Estimated by a model fitted to DFT

estimated r2SCAN+rVV10 gives NaCl-type NaI(100) covered by cubic PdCu<sub>3</sub>(111) (remark: this method failed a lab check: work of separation) a work of separation of 0.7 J/m².
estimated r2SCAN+rVV10 predicts that trigonal Mg<sub>4</sub>Ta<sub>2</sub>O<sub>9</sub>(0001) covered by B3 AlSb(111)B has a work of separation of 1.5 J/m².
estimated r2SCAN+rVV10 gives Pm-3n Nb3Te(100) on I-42d CaGeN2(110) (remark: this method failed a lab check: work of separation) a work of separation of 3.1 J/m².
estimated r2SCAN+rVV10 predicts that Pnma Ni3B(010) on P-6m2 TaN(11-20) has a work of separation of 4.3 J/m².
estimated r2SCAN+rVV10 gives cubic LaPd<sub>3</sub>(100) covered by B2 NdCd(110) a work of separation of 3.1 J/m².
estimated r2SCAN+rVV10 gives NaCl-type InTe(110) covered by tetragonal Sn(100) a work of separation of 0.7 J/m².
estimated r2SCAN+rVV10 predicts that Pnma ZrPtGe(001) on Pm-3m HfIr3(100) has a work of separation of 4.9 J/m².
estimated r2SCAN+rVV10 predicts that tetragonal NbRu(101) covered by B1 NdSb(100) has a work of separation of 2.4 J/m².